Estimated by a model fitted to DFT

## cubic K₂PtCl₆(100) with a cubic Cs₂PtCl₆(110) overlayer
estimated r2SCAN+rVV10 results
W_sep: 0.1 J/m²

## orthorhombic MoO₃(100) with a L12 NbIr₃(110) overlayer
estimated r2SCAN+rVV10 results
remark: this method failed a lab check: work of separation
W_sep: 2.2 J/m²

## B1 NaI(100) with a rock-salt ThP(100) overlayer
estimated r2SCAN+rVV10 results
remark: this method failed a lab check: work of separation
W_sep: 0.4 J/m²

## tetragonal BiOI(001) with a bcc Na(110) overlayer
estimated r2SCAN+rVV10 results
remark: this method failed a lab check: work of separation
W_sep: 0.5 J/m²

## orthorhombic Ag₂GeS₃(110) with a rhombohedral LiPb(112̄0) overlayer
estimated r2SCAN+rVV10 results
remark: this method failed a lab check: work of separation
W_sep: 1.1 J/m²

## P63mc MoN(11-20) on Pna21 CdP2(100)
estimated r2SCAN+rVV10 results
remark: this method failed a lab check: work of separation
W_sep: 2.1 J/m²

## Pd(111) on Ca-ended CaSnO3(010) (orthorhombic perovskite structure)
estimated r2SCAN+rVV10 results
remark: this method failed a lab check: a work of adhesion's change between two substrates
W_sep: 1.2 J/m²

## cubic CrN(100) with a hexagonal Cd(101̄0) overlayer
estimated r2SCAN+rVV10 results
remark: this method failed a lab check: work of separation
W_sep: 1 J/m²

## Ruddlesden-Popper Ca₃Ti₂O₇(100) with a cubic MgSe(100) overlayer
estimated r2SCAN+rVV10 results
W_sep: 1.5 J/m²

## cubic ZnSe₂(110) with a trigonal SrMg₂N₂(0001) overlayer
estimated r2SCAN+rVV10 results
W_sep: 1.2 J/m²

## hexagonal Pm(0001) with a tetragonal CrO₂(100) overlayer
estimated r2SCAN+rVV10 results
W_sep: 3.5 J/m²

## trigonal SrSb₂O₆(112̄0) with a rhombohedral LaAlO₃(0001) overlayer
estimated r2SCAN+rVV10 results
W_sep: 2.2 J/m²

## hexagonal InGaO₃(0001) with a tetragonal AlInP₂(112) [zincblende (110)] overlayer
estimated r2SCAN+rVV10 results
W_sep: 1.8 J/m²

## R-3m Al4C3(0001) on P63mc MgTe(10-10)
estimated r2SCAN+rVV10 results
W_sep: 0.5 J/m²

## emplectite BiCuS₂(001) with a cubic NbO(100) overlayer
estimated r2SCAN+rVV10 results
remark: this method failed a lab check: work of separation
W_sep: 2.3 J/m²

## CaCu5-type YCo₅(101̄0) with a fcc Au(100) overlayer
estimated r2SCAN+rVV10 results
W_sep: 3.1 J/m²

## cubic InSb(110) with a tetragonal NbAs(101) overlayer
estimated r2SCAN+rVV10 results
remark: this method failed a lab check: work of separation
W_sep: 1.4 J/m²

## cementite-type Cr₃C(010) with a C40 NbGe₂(101̄0) overlayer
estimated r2SCAN+rVV10 results
W_sep: 4.5 J/m²

## orthorhombic Sr₂Ta₂O₇(010) with a fcc Rh(100) overlayer
estimated r2SCAN+rVV10 results
remark: this method failed a lab check: work of separation
W_sep: 0.9 J/m²

## hexagonal NbN(101̄0) with a cubic TiIr₃(111) overlayer
estimated r2SCAN+rVV10 results
W_sep: 3.1 J/m²

## I-42d AgGaTe2(101) on Fm-3m ZrO2(111)
estimated r2SCAN+rVV10 results
W_sep: 0.4 J/m²

## orthorhombic HfGeTe₄(010) with a cubic MgAu(110) overlayer
estimated r2SCAN+rVV10 results
remark: this method failed a lab check: work of separation
W_sep: 0.5 J/m²

## fcc Co(111) with a γ′-Cu₃Al(100) overlayer
estimated r2SCAN+rVV10 results
W_sep: 4.1 J/m²

## anti-ThCr2Si2-type Gd₂BiO₂(101) with an orthorhombic HfSi(001) overlayer
estimated r2SCAN+rVV10 results
W_sep: 1.9 J/m²